At the ML-DFT-r2SCAN level, GaAu₄Sc₅ in P4/mmm, no. 123 shows a θ_D of 258 K. According to ML-DFT-r2SCAN, Pd₅In₄Nb₃Ti₁₀ in P4̄m2, no. 115 has a ħω_p,min of 1.35 eV. At the ML-DFT-r2SCAN level, SrBaGaSn2 in I-4m2 shows an optical dielectric constant (real part, 633 nm) of 6.6. According to ML-DFT-r2SCAN, In₆As₂PN₃ in P2₁, no. 4 has a single-crystal elastic constant C11 of 144 GPa. At the ML-DFT-r2SCAN level, Ga₃Pd₅Y₂ in Cmc2₁, no. 36 shows an atomic volume of 17.6 Å^3/atom. At the ML-DFT-r2SCAN level, TaSAl₁₄ in Cmmm, no. 65 shows an unscreened Drude plasma energy of 5.12 eV. At the ML-DFT-r2SCAN level, PdY₂B in P2₁/m, no. 11 shows a single-crystal elastic constant C33 of 114 GPa. At the ML-DFT-r2SCAN level, Pd2SbTe2 in C2/m shows a bulk resistivity × electron mean free path of 19.0 ×10⁻¹⁶ Ω m².